Machine-learning estimates, not calculations

With estimated r2SCAN+rVV10, we obtain for monoclinic tantalum trisulfide (10-1)/hexagonal zirconium diboride (11-20) a work of interfacial separation of 1.24 J/m^2. With estimated r2SCAN+rVV10, we obtain for Im-3m W(110) on I4/mmm Gd2BiO2(103) a work of interfacial separation of 2.61 J/m^2. With estimated r2SCAN+rVV10, we obtain for I4/mmm In(110) on P-6m2 NbN(10-10) a work of interfacial separation of 1.17 J/m^2. With estimated r2SCAN+rVV10, we obtain for the palladium(001)–barium tungstate (001) interface (remark: this method failed a lab check: a work of adhesion's change between two substrates) a work of separation (WoS) of 0.77 J/m^2. Calculations on P4/mmm BaNb7O9(001) on Pna21 BiInO3(110) with estimated r2SCAN+rVV10 (remark: this method failed a lab check: work of separation) yield a work of interfacial separation of 1.08 J/m^2. With estimated r2SCAN+rVV10, we obtain for bcc tungsten(111)/wurtz-stannite Cu2CdSiSe4(010) (remark: this method failed a lab check: work of separation) a work of interfacial separation of 2.28 J/m^2. With estimated r2SCAN+rVV10, we obtain for tetragonal Nb5Se4(110)/cubic germanium(100) (remark: this method failed a lab check: work of separation) a work of interfacial separation of 1.03 J/m^2. With estimated r2SCAN+rVV10, we obtain for Pm-3n V3Sb(100) on P63/mmc LiNbO2(0001) (remark: this method failed a lab check: work of separation) a work of interfacial separation of 1.16 J/m^2. With estimated r2SCAN+rVV10, we obtain for bcc tantalum(110)/trigonal actinium oxide (0001) (remark: this method failed a lab check: work of separation) a work of interfacial separation of 1.75 J/m^2. With estimated r2SCAN+rVV10, we obtain for titanium disilicide (111) (Fddd)/cubic calcium oxide (100) (remark: this method failed a lab check: work of separation) a work of interfacial separation of 0.77 J/m^2. Calculations on F-43m NiMnSb(111) on R3m InSe(0001) with estimated r2SCAN+rVV10 (remark: this method failed a lab check: work of separation) yield a work of interfacial separation of 1.46 J/m^2. With estimated r2SCAN+rVV10, we obtain for β-W(110)/bcc lithium(100) a work of interfacial separation of 2.48 J/m^2.